Estimates for ideal, clean interfaces

At the ML-predicted r2SCAN+rVV10 level, a BaNb4O6(001) [P4/mmm]/GaSb(100) [F-43m] junction (remark: this method failed a lab check: work of separation) shows an ideal work of separation (W_sep) of 1.18 J m⁻².

According to ML-predicted r2SCAN+rVV10, P-31m Ta2N(10-10) on R3m KBrO3(11-20) (remark: this method failed a lab check: work of separation) has an ideal work of separation (W_sep) of 4.98 J m⁻².

At the ML-predicted r2SCAN+rVV10 level, a Pt2B(10-10) [P6_3/mmc]/V(110) [Im-3m] junction shows an ideal work of separation (W_sep) of 5.47 J m⁻².

At the ML-predicted r2SCAN+rVV10 level, LiTaO3(11−20) (lithium niobate structure) covered by Hf(0001) (remark: this method failed a lab check: a work of adhesion's change between two substrates) shows a separation work of 2.67 J m⁻².

At the ML-predicted r2SCAN+rVV10 level, Fm-3m Pd(100) on P-3m1 SrZn2P2(10-11) (remark: this method failed a lab check: work of separation) shows an ideal work of separation (W_sep) of 2.24 J m⁻².

At the ML-predicted r2SCAN+rVV10 level, IrSi(011) (MnP structure) covered by Ag(001) (remark: this method has passed no lab check, and failed one on pairs that react) shows a separation work of 2.28 J m⁻².

At the ML-predicted r2SCAN+rVV10 level, a LuS(100) [Fm-3m]/Ga2O3(100) [C2/m] junction (remark: this method failed a lab check: work of separation) shows an ideal work of separation (W_sep) of 0.89 J m⁻².

According to ML-predicted r2SCAN+rVV10, a PdTe(10-10) [P6_3/mmc]/Sr2Ru3O10(100) [C2/m] junction has an ideal work of separation (W_sep) of 0.73 J m⁻².

At the ML-predicted r2SCAN+rVV10 level, a Fe(100) [Im-3m]/Ti2C(100) [Fd-3m] junction shows an ideal work of separation (W_sep) of 3.59 J m⁻².

At the ML-predicted r2SCAN+rVV10 level, a Pb2ZrTiO6(110) [I4mm] [perovskite (100)]/LiCl(100) [Fm-3m] junction shows an ideal work of separation (W_sep) of 0.64 J m⁻².

According to ML-predicted r2SCAN+rVV10, a Ti2AlC(0001) [P6_3/mmc]/BaCu2S2(100) [Pnma] junction (remark: this method failed a lab check: work of separation) has an ideal work of separation (W_sep) of 3.65 J m⁻².

At the ML-predicted r2SCAN+rVV10 level, an Y3Ge5(011) [Fdd2]/ZrIr3(100) [Pm-3m] junction shows an ideal work of separation (W_sep) of 4.59 J m⁻².

At the ML-predicted r2SCAN+rVV10 level, a LuIr2(100) [Fd-3m]/YSi2(001) [I4_1/amd] junction shows an ideal work of separation (W_sep) of 4 J m⁻².

According to ML-predicted r2SCAN+rVV10, a Na(110) [Im-3m]/TlBiTe2(10-14) [R-3m] junction (remark: this method failed a lab check: work of separation) has an ideal work of separation (W_sep) of 0.91 J m⁻².

At the ML-predicted r2SCAN+rVV10 level, MgF2(110) (rutile structure) covered by Ca(111) (remark: this method failed a lab check: a work of adhesion's change between two substrates) shows a separation work of 0.7 J m⁻².

At the ML-predicted r2SCAN+rVV10 level, P-4m2 AlInP2(001) [zincblende (100)] on Fd-3m C(100) shows an ideal work of separation (W_sep) of 3.14 J m⁻².

At the ML-predicted r2SCAN+rVV10 level, a Ni3Sn4(100) [C2/m]/Hf3Ge2(111) [P4/mbm] junction shows an ideal work of separation (W_sep) of 3.28 J m⁻².

At the ML-predicted r2SCAN+rVV10 level, a TiW(111) [Fd-3m] [bcc (111)]/ZrRu(110) [Pm-3m] junction shows an ideal work of separation (W_sep) of 3.82 J m⁻².

At the ML-predicted r2SCAN+rVV10 level, a ZrO2(110) [Fm-3m]/CaPtO3(110) [Cmcm] junction shows an ideal work of separation (W_sep) of 2.65 J m⁻².

At the ML-predicted r2SCAN+rVV10 level, a LaSe(100) [Fm-3m]/Rh2S3(100) [Pbcn] junction (remark: this method failed a lab check: work of separation) shows an ideal work of separation (W_sep) of 2.28 J m⁻².

At the ML-predicted r2SCAN+rVV10 level, a PtIn2(111) [Fm-3m]/FePt(101) [P4/mmm] junction shows an ideal work of separation (W_sep) of 2.3 J m⁻².

According to ML-predicted r2SCAN+rVV10, MgO(001) (rock salt structure) covered by Na(110) (remark: this method failed a lab check: a work of adhesion's change between two substrates) has a separation work of 0.21 J m⁻².

According to ML-predicted r2SCAN+rVV10, Ga2O3(0001) (corundum structure) covered by Ag(111) (remark: this method failed a lab check: a work of adhesion's change between two substrates) has a separation work of 1 J m⁻².

At the ML-predicted r2SCAN+rVV10 level, a Fe4N(110) [Pm-3m]/Mo(100) [Im-3m] junction shows an ideal work of separation (W_sep) of 4.62 J m⁻².